orthorhombic Sr$_2$Nb$_2$O$_7$ (No. 63); ML-HSE06 hybrid DFT; predicted direct band gap: 4.0 eV